Surrogate-model predictions

[surrogate HSE06] alpha-Al2O3 [R-3c], Ga on Al's site next to Li on Al's site (remark: shallow levels aren't counted): transition level above valence band (-1/-2) = 1.5 eV
[ML-HSE06] wurtzite zinc(II) oxide [P63mc], Mg_{Zn}-N_{O} pair (remark: shallow levels aren't counted): transition level above valence band (+3/0) = 0.45 eV
[surrogate HSE06] c-boron nitride, Br_{N}-Li_{B} pair (remark: shallow levels aren't counted): transition level above valence band (+2/+1) = 0.33 eV
[ML-HSE06] wurtzite GaN [P63mc], F on N's site next to interstitial Ni (remark: shallow levels aren't counted): transition level above valence band (+2/0) = 2.47 eV
[surrogate HSE06] c-indium sesquioxide, Be_{In}-H_{i} pair (remark: shallow levels aren't counted): transition level above valence band (+1/0) = 0.69 eV
[estimated HSE06] beta-trisilicon tetranitride, Mg_{Si}-S_{N} pair (remark: shallow levels aren't counted): transition level above valence band (0/-1) = 0.99 eV
[ML-estimated HSE06] ferroelectric orthorhombic hafnium dioxide, Fe_{Hf}-Sc_{Hf} pair (remark: shallow levels aren't counted): transition level above valence band (-1/-2) = 1.55 eV
[ML-HSE06] elemental silicon-I, Au_{Si}-Sc_{Si} pair (remark: shallow levels aren't counted): transition level above valence band (0/-1) = 0.8 eV
[surrogate HSE06] ordered Hf0.5Zr0.5O2 [Pc], Fe_{Hf}-Zn_{Hf} pair, ordered arrangement of the alloy atoms (remark: shallow levels aren't counted): transition level above valence band (-2/-3) = 1.64 eV
[ML-estimated HSE06] beta-gallia [C2/m], Cd_{Ga}-Cu_{i} pair (remark: shallow levels aren't counted): transition level above valence band (+2/+1) = 0.32 eV
[estimated HSE06] 2H-aluminium nitride, K_{Al}-Ta_{Al} pair (remark: shallow levels aren't counted): transition level above valence band (-1/-2) = 5.29 eV
[estimated HSE06] zinc-blende GaAs [F-43m], Cl on As's site next to Mg on Ga's site (remark: shallow levels aren't counted): transition level above valence band (+1/-1) = 1.23 eV
[ML-estimated HSE06] rutile stannic oxide, C_{O}-N_{O} pair (remark: shallow levels aren't counted): transition level above valence band (+3/+1) = 2.19 eV
[ML-HSE06] Cu2O [Pn-3m], Si on Cu's site next to a vacancy of O (remark: shallow levels aren't counted): transition level above valence band (0/-1) = 1.81 eV
[surrogate HSE06] monoclinic ZrO2 [P21/c], As on O's site next to Ge on Zr's site (remark: shallow levels aren't counted): transition level above valence band (+3/+1) = 2.41 eV
[ML-predicted HSE06] fluorite calcium difluoride, Ag_{Ca}-Lu_{Ca} pair (remark: shallow levels aren't counted): transition level above valence band (-1/-2) = 9.14 eV
[estimated HSE06] 4H-carborundum [P63mc], Pt_{Si}-Li_{i} pair (remark: shallow levels aren't counted): transition level above valence band (0/-1) = 1.89 eV
[ML-predicted HSE06] hexagonal lanthanum(III) oxide [P-3m1], Zn_{La}-V_{La} pair (remark: shallow levels aren't counted): transition level above valence band (0/-1) = 1.11 eV
[ML-estimated HSE06] cubic diamond (carbon), N_{C}-Co_{i} pair (remark: shallow levels aren't counted): transition level above valence band (0/-1) = 5.11 eV
[estimated HSE06] sphalerite-type cadmium(II) telluride, defect pair of a Cd-site vacancy and a vanadium interstitial defect (remark: shallow levels aren't counted): transition level above valence band (+2/0) = 0.05 eV
[estimated HSE06] zircon-type ZrSiO4, C_{Si}-V_{Zr} pair (remark: shallow levels aren't counted): transition level above valence band (+1/0) = 1.26 eV
[ML-HSE06] alpha-quartz germanium oxide, Lu_{Ge}-Mn_{i} pair (remark: shallow levels aren't counted): transition level above valence band (+2/+1) = 0.66 eV
[ML-predicted HSE06] zinc-blende gallium(III) antimonide [F-43m], Ca_{Ga}-Fe_{Ga} pair (remark: shallow levels aren't counted): transition level above valence band (0/-1) = 0.06 eV
[ML-predicted HSE06] rock-salt magnesia, C_{O}-V_{O} pair (remark: shallow levels aren't counted): transition level above valence band (+6/+4) = 0.92 eV